Throughout this document, values are a machine-learned model's estimates of what the named functional would produce, not calculations or measurements. Some random noise has been added.

The surrogate HSE06 value of the pair stabilization energy (energy saved by combining two neutral defects into a neutral complex) for Si containing substitutional Co on the Si site and the Al_Si substitutional defect as nearest neighbours is 0.8 eV.
Method: surrogate HSE06; property: defect-defect binding energy; structure: a complex of interstitial Zn and the Ga_Ge substitutional defect at nearest-neighbour separation in SiGe (F-43m) (remark: all defects neutral); value: 1.5 eV.
What does surrogate HSE06 give for the pair binding strength (energy by which the neutral pair lies below its separate neutral constituents) of a complex of Ba at a site normally held by Si and Ta at a site normally held by Ge at nearest-neighbour separation in SiGe, ordered as zinc blende (the real alloy is random)? 3.0 eV.
If surrogate HSE06 is used for the Mn_i defect and the Li_Si substitutional defect side by side in SiGe, ordered as zinc blende (the real alloy is random), the resulting binding energy (cost of moving the two defects far apart, all species neutral) is 2.1 eV.
The table lists the surrogate HSE06 trap binding energy (last interstitial only, all species neutral, positive if trapped) for an extra S atom between lattice sites held at a vacancy decorated with four Se on adjacent substitutional sites in silicon as about 1.5 eV.
The value we adopt for the surrogate HSE06 binding energy (neutral pair relative to its separate neutral parts, positive if bound) of a pair of adjacent defects in SiGe, ordered as zinc blende (the real alloy is random) comprising the Sn_Si substitutional defect and the Li-on-Ge substitution is 1.5 eV.
The table lists the surrogate HSE06 incremental interstitial binding energy for the Co_i defect held at a monovacancy with four Sn substituted in its first shell in Ge (Fd-3m) (remark: all defects neutral) as about 1.8 eV.
Method: surrogate HSE06; property: pair binding energy (energy of the isolated neutral defects minus that of the neutral pair); structure: the 1NN complex of a vacancy left by a missing Si atom with a single Cu atom replacing Ge in SiGe, ordered as zinc blende (the real alloy is random); value: 1.5 eV.
